Output of a DFT surrogate (not first-principles results):

ML-r²SCAN run on calcium tungsten sulfide CaWS4 [Pnna], neutral sulfur-site vacancy (V_{S}), S-rich finished: formation energy without structural relaxation = 3.04 eV
ML-r²SCAN run on Ba2AuGa4Al3 intermetallic [P-4m2] finished: 700–1350 nm absorption cross section per volume of a sphere in water in the small-particle limit = 6.12 μm²/μm³
ML-r²SCAN run on SrPdSn3 intermetallic [I4mm] finished: 400–700 nm absorption cross section per volume of a sphere in water in the small-particle limit = 13.7 μm²/μm³
ML-r²SCAN run on Sc3Au4Pd7 [C2/m] finished: absorptive part of the interband relative permittivity at 5 eV = 7.04
ML-r²SCAN run on sodium strontium molybdenum oxide NaSr3MoO6 [R-3c] finished: amorphous limit of the lattice thermal conductivity = 1.19 W/(m K)
ML-r²SCAN run on Ba7Mn7Si6Se15O15 [P1] finished: electron effective mass mn* (density of states) = 6.7 m_0
ML-r²SCAN+rVV10 run on Sb(0001) bonded to LiCl(001) finished: interfacial distance = 3.58 angstrom
ML-r²SCAN shifted to the HSE06 gap run on ScAl7N8 [C2/c] finished: Abbe number (νd) = 36.8
ML-r²SCAN run on Mg4Bi2Ru8Rh intermetallic [Fd-3m] finished: dielectric loss factor ε″ at 633 nm wavelength = 29.9
ML-r²SCAN+rVV10 run on P63/mmc MoTe2(0001) on P63/mmc K3As(0001) finished: shortest film–substrate distance = 3.42 angstrom
ML-r²SCAN run on SrRu2BAs [I4mm] finished: elastic constant C66 = 113.4 GPa
ML-r²SCAN+rVV10 run on amorphous Ge15Se51Te34 (remark: a learned potential made the glass) finished: mean bond length = 2.513 angstrom